Values estimated by a neural network (not simulated directly):

Task: estimate the ML-r2SCAN result for amorphous Ga19Sb19Zn16Te46 (remark: a learned potential made the glass).
Answer: static dielectric constant ε0 22

Q: What does ML-r2SCAN give for amorphous 20.9In2O3–33.8ZnO–31.1HfO2–14.2Ga2O3 (mol%) (remark: a learned potential made the glass)?
A: The static dielectric constant ε0 is 16.

Q: What does ML-r2SCAN give for amorphous 61.3La2O3–38.7ZnO (mol%) (remark: a learned potential made the glass)?
A: The static dielectric constant ε0 is 24.

Task: estimate the ML-r2SCAN result for amorphous Sc0.64P0.36O1.049N0.541 (remark: a learned potential made the glass).
Answer: static dielectric constant ε0 15

Q: What does ML-r2SCAN give for amorphous 23.5Al2O3–38.3HfO2–38.3ZrO2 (mol%) (remark: a learned potential made the glass)?
A: The static dielectric constant ε0 is 17.

Task: estimate the ML-r2SCAN result for amorphous Ag48Ga39In13 oxide (remark: a learned potential made the glass).
Answer: static dielectric constant ε0 14

Task: estimate the ML-r2SCAN result for amorphous 70.9Nb2O5–29.1TeO2 (mol%) (remark: a learned potential made the glass).
Answer: static dielectric constant ε0 25

Task: estimate the ML-r2SCAN result for amorphous La85W15 oxide (remark: a learned potential made the glass).
Answer: static dielectric constant ε0 24

Task: estimate the ML-r2SCAN result for amorphous 71.8WO3–22.4Bi2O3–5.8La2O3 (mol%) (remark: a learned potential made the glass).
Answer: static dielectric constant ε0 16

Task: estimate the ML-r2SCAN result for amorphous 89ZrO2–11ZnO (mol%) (remark: a learned potential made the glass).
Answer: static dielectric constant ε0 24

Q: What does ML-r2SCAN give for amorphous 34.1Bi2O3–55.1WO3–10.9Al2O3 (mol%) (remark: a learned potential made the glass)?
A: The static dielectric constant ε0 is 16.

Q: What does ML-r2SCAN give for amorphous In20Ge8Te72 (remark: a learned potential made the glass)?
A: The static dielectric constant ε0 is 29.

Task: estimate the ML-r2SCAN result for amorphous 69.5Nb2O5–30.5SnO2 (mol%) (remark: a learned potential made the glass).
Answer: static dielectric constant ε0 21

Task: estimate the ML-r2SCAN result for amorphous Al0.81Sr0.19O0.688N0.478 (remark: a learned potential made the glass).
Answer: static dielectric constant ε0 10

Q: What does ML-r2SCAN give for amorphous Si0.93Al0.07O1.241N0.483 (remark: a learned potential made the glass)?
A: The static dielectric constant ε0 is 5.2.

Task: estimate the ML-r2SCAN result for amorphous 32.6Sc2O3–51.9ZrO2–15.6La2O3 (mol%) (remark: a learned potential made the glass).
Answer: static dielectric constant ε0 23

Task: estimate the ML-r2SCAN result for amorphous 35.1Ta2O5–64.9TeO2 (mol%) (remark: a learned potential made the glass).
Answer: static dielectric constant ε0 21

Task: estimate the ML-r2SCAN result for amorphous Lu44Hf33Si23 oxide (remark: a learned potential made the glass).
Answer: static dielectric constant ε0 13

Task: estimate the ML-r2SCAN result for amorphous Ga9Sn6In5Se80 (remark: a learned potential made the glass).
Answer: static dielectric constant ε0 13

Q: What does ML-r2SCAN give for amorphous 38.7TiO2–16.7B2O3–16.7Ta2O5–28MgO (mol%) (remark: a learned potential made the glass)?
A: The static dielectric constant ε0 is 15.

Task: estimate the ML-r2SCAN result for amorphous 51.5SiO2–19.8La2O3–28.7TeO2 (mol%) (remark: a learned potential made the glass).
Answer: static dielectric constant ε0 13

Q: What does ML-r2SCAN give for amorphous 41.8Ga2O3–58.2GeO2 (mol%) (remark: a learned potential made the glass)?
A: The static dielectric constant ε0 is 10.

Task: estimate the ML-r2SCAN result for amorphous 35B2O3–54GeO2–10.9P2O5 (mol%) (remark: a learned potential made the glass).
Answer: static dielectric constant ε0 4.7

Task: estimate the ML-r2SCAN result for amorphous 95SiO2–5PbO (mol%) (remark: a learned potential made the glass).
Answer: static dielectric constant ε0 4.2